Estimated by a model fitted to DFT

| compound | case | theory | result |
|---|---|---|---|
| monoclinic HfO2 | first-neighbour pair formed by the P-on-O substitution and a single F atom replacing O | ML-predicted HSE06 | energy gain upon F_O(-1) + P_O(-1) → F_O–P_O(-2) 0.52 eV |
| Hf0.5Zr0.5O2 in hafnia's polar orthorhombic form, with Hf and Zr in alternate (001) planes | single Mg atom replacing Zr in the first coordination shell of a single N interstitial | surrogate HSE06 | binding energy of the complex formed via Mg_Zr(-2) + N_i(-1) → Mg_Zr–N_i(-3) -0.14 eV |